Values estimated by a neural network.

When the GeS2Zn(010) surface (space group Pna2_1, No. 33) (from the bulk band edges) is calculated with ML-HSE06, the ionization potential is 5.77 eV.

When the Ba3O6W(21-34) surface (space group R-3, No. 148) (from the bulk band edges) is calculated with ML-r2SCAN, the ionization potential is 4.28 eV.

We ran ML-r2SCAN+U on the CdIn16Mn7O32(110) surface (space group P-43m, No. 215) (from the bulk band edges) and found that its ionization potential is 5.33 eV.

When the P2S8Te3(01-12) surface (space group P-3m1, No. 164) (from the bulk band edges) is calculated with ML-HSE06, the ionization potential is 6.13 eV.

We ran ML-r2SCAN on the Nb3NdO9(100) surface (space group C2/m, No. 12) (from the bulk band edges) (remark: 4f levels left out) and found that its ionization potential is 6.77 eV.

We ran ML-r2SCAN on the La6O12W(0001) surface (space group R-3, No. 148) (from the bulk band edges) and found that its ionization potential is 5.74 eV.

We ran ML-HSE06 on the BO3Rh(100) surface (space group Cmcm, No. 63) (from the bulk band edges) and found that its ionization potential is 7.32 eV.

We ran ML-r2SCAN+rVV10 on the (111) surface of CuGaAl2As2S2 (space group P-4m2) (from the bulk band edges) and found that its ionization potential is 5.22 eV.

When the (111) surface of Na3CuTe2 (space group Pnma) (from the bulk band edges) is calculated with ML-r2SCAN+rVV10, the ionization potential is 3.37 eV.

We ran ML-r2SCAN on the (11-26) surface of Cs4BaAu6 (space group R-3c) (from the bulk band edges) and found that its ionization potential is 2.83 eV.

We ran ML-r2SCAN on the K2O7U2(10-1) surface (space group Pm, No. 6) (from the bulk band edges) and found that its ionization potential is 5.13 eV.

We ran ML-r2SCAN on the Cd2O4Ti(001) surface (space group P4_122, No. 91) (from the bulk band edges) and found that its ionization potential is 5.85 eV.